AsAg3 (F-43m) by ML-DFT-r2SCAN -> electron-phonon resistivity at 300 K 32.9 μΩ cm
orthorhombic Mg-Pd-Au compound MgPd₂Au₅ (Pbam, No. 55) by ML-DFT-r2SCAN -> electron-phonon resistivity at 300 K 5.3 μΩ cm
Mg2Ag5Cd5 (C2/m) by ML-PBEsol + spin-orbit coupling -> electron-phonon resistivity at 300 K 5.5 μΩ cm
orthorhombic lanthanum yttrium mercury selenide La₂Y₉HgSe₆ (Immm, No. 71) by ML-DFT-r2SCAN -> electron-phonon resistivity at 300 K 74 μΩ cm
monoclinic titanium molybdenum telluride Ti₂MoTe₆ (C2/m, No. 12) by ML-DFT-r2SCAN -> electron-phonon resistivity at 300 K 122 μΩ cm
cubic Sn-Cu compound SnCu₃ (Pm3̄m, No. 221) by ML-DFT-r2SCAN -> electron-phonon resistivity at 300 K 6.1 μΩ cm
tetragonal chromium gallium sulfide Cr₅GaS (P4/mmm, No. 123) by ML-DFT-r2SCAN -> electron-phonon resistivity at 300 K 57 μΩ cm
hexagonal calcium copper silicide CaCuSi (P6₃/mmc, No. 194) by ML-DFT-PBEsol -> electron-phonon resistivity at 300 K 19.2 μΩ cm